Machine-learning estimates, not calculations

| Formula | Method | Ideal work of separation [J m-2] |
|---|---|---|
| film of Pd5B2(100) (C2/c) on LaMg(110) (Pm-3m) | ML-r²SCAN+rVV10 | 3.2 |